Surrogate-model predictions

formula  method  remark  work of separation W_sep [J m-2]
tetragonal BaTiO₃(100) deposited on rhombohedral GaF₃(101̄4)  ML-r²SCAN+rVV10  -  1.16
cubic YMg(100) deposited on tetragonal AgLaOS(001)  ML-r²SCAN+rVV10  this method failed a lab check: work of separation  3.17
cubic LuPd(110) deposited on thortveitite-type In₂Si₂O₇(010)  ML-r²SCAN+rVV10  this method failed a lab check: work of separation  3.22
cubic TmAu(110) deposited on orthorhombic Cu₃Sn(100)  ML-r²SCAN+rVV10  -  2.39
scheelite-type CaZnF₄(101) deposited on monoclinic BiVO₄(110)  ML-r²SCAN+rVV10  -  1.23
P4/mmm TiAl(101) on Cmc21 Gd3GaO6(110)  ML-r²SCAN+rVV10  this method failed a lab check: work of separation  1.56
Al(111) on top of MgGa₂O₄(001) (spinel structure)  ML-r²SCAN+rVV10  this method failed a lab check: a work of adhesion's change between two substrates  0.73
Pm-3m YZn(111) on P-3m1 HfS2(0001)  ML-r²SCAN+rVV10  this method failed a lab check: work of separation  1.74